NdNaF4 in I4/mcm
functional: ML-r2SCAN
static dielectric constant ε0: 8.5

VCaRb2F6 in Fm-3m
functional: ML-r2SCAN+U and HSE06
static dielectric constant ε0: 6.9

Cs2Sn(PO4)2 in P-3
functional: ML-r2SCAN+U, with HSE06's ε∞
static dielectric constant ε0: 6.8

LuSeF in P21
functional: ML-r2SCAN
static dielectric constant ε0: 13.0

Bi2Ba2Si4O13 in C2/c
functional: ML-r2SCAN
static dielectric constant ε0: 14.0

AlGa3GeSb2Te in I-4
functional: ML-r2SCAN
static dielectric constant ε0: 15.3

Al2Ba3Se6 in C2/c
functional: ML-r2SCAN and r2SCAN+rVV10
static dielectric constant ε0: 11.8

MgB5As in Cm
functional: ML-r2SCANh
static dielectric constant ε0: 12.0

Ba2GeSe4 in Imma
functional: ML-r2SCAN
static dielectric constant ε0: 14.0

PaLiNaS3 in P21/m
functional: ML-r2SCAN
static dielectric constant ε0: 13.6

Ga3Pb5F19 in I4cm
functional: ML-r2SCAN
static dielectric constant ε0: 21.7

Al2SiAs2Se2 in P-42m
functional: ML-r2SCAN
static dielectric constant ε0: 9.8

strontium pyroniobate (Sr2Nb2O7) in C2/m
functional: ML-r2SCAN
static dielectric constant ε0: 8.5

HfMgAc2O6 in P21/m
functional: ML-r2SCAN, with HSE06's ε∞
static dielectric constant ε0: 32.6

Ti7GeO16 in I-42m
functional: ML-r2SCAN and HSE06
static dielectric constant ε0: 52.5

WNbAl2O4Cl8 in C2/m
functional: ML-r2SCAN+U and HSE06
static dielectric constant ε0: 9.3

In3BSb4 in P-43m
functional: ML-HSEsol
static dielectric constant ε0: 16.0

MgCu6Na10O12 in Cm
functional: ML-r2SCAN+rVV10 and HSE06
static dielectric constant ε0: 8.1

SeSO2F8 in Pm
functional: ML-r2SCAN and r2SCAN+rVV10
static dielectric constant ε0: 3.78

IrBa2BiO8 in P213
functional: ML-r2SCAN and HSE06
static dielectric constant ε0: 14.8

CdBa3Si2As5 in P-1
functional: ML-HSEsol
static dielectric constant ε0: 16.7

Zn2CdF6 in P42/mnm
functional: ML-r2SCAN
static dielectric constant ε0: 7.6

PtBa3O2 in Immm
functional: ML-r2SCAN and r2SCAN+rVV10
static dielectric constant ε0: 28.1

ZnSrSi3O8 in I4mm
functional: ML-r2SCAN
static dielectric constant ε0: 6.8